Estimated by a model fitted to DFT

Interstitial Hf diffusion in Cu2O in Pn-3m (cuprite, charge +4) was studied in estimated r2SCAN, where its hopping barrier for long-range diffusion equals 1.07 eV.